- ScTaO4(110) contacted by Mo5Si3(110): ML-r²SCAN+rVV10 with HSE06 band edges (remark: this method failed a lab check) n-type barrier height 1.62 eV
- BaSr2Au4 [Immm], neutral Sr vacancy, Sr-rich: ML-DFT-r2SCAN ΔE_f 2.63 eV
- AlAs–Zn0.8125Cd0.1875Se heterointerface, strained to GaAs (110): ML-HSE06 + spin-orbit coupling (remark: this method failed a lab check) VBO (AlAs − Zn0.8125Cd0.1875Se) 0.43 eV
- Ti3Ga2N2 [R-3m, rhombohedral], neutral N monovacancy, nitrogen chemical potential at its upper limit: ML-DFT-r2SCAN ΔE_f 3.52 eV
- WS2 monolayer supported on Tl(10-10): ML-r²SCAN+rVV10 with HSE06 band edges (remark: this method failed a lab check) n-type barrier height 0.32 eV
- NbSeCl3 [P2/c, monoclinic], substitutional O impurity at the Cl site: ML-DFT-HSE06 (remark: further charges may be stable) (+/0) donor level above the valence band 0.20 eV
- (10-14)-oriented Ti8Sb surface [R-3, rhombohedral]: ML-DFT-r2SCAN work function φ 3.48 eV
- Sr9Ga3Co5Pd6 [P21/m]: ML-DFT-r2SCAN unscreened plasma frequency 1.66 eV
- (231)-oriented MnScTiO5 surface [Pbam, orthorhombic]: ML-DFT-r2SCAN VBM depth below vacuum 5.80 eV
- MoTe2 monolayer supported on NiSi2(111): ML-r²SCAN+rVV10 work of adhesion W_adh for rigid separation 0.44 J m⁻²
- (100)-oriented V5In3 surface [I4/mcm, tetragonal]: ML-DFT-r2SCAN surface energy γ 1.43 J m⁻²
- In0.1875Al0.5625Ga0.25Sb–AlAs0.6875Sb0.3125 heterointerface, strained to GaSb (001): ML-HSE06 + spin-orbit coupling (remark: this method failed a lab check) VBO (In0.1875Al0.5625Ga0.25Sb − AlAs0.6875Sb0.3125) 0.44 eV